Al(111) on top of SiO2(111) (α-cristobalite type) by ML-r2SCAN+rVV10 with HSE06 band edges => electron barrier 4.1 eV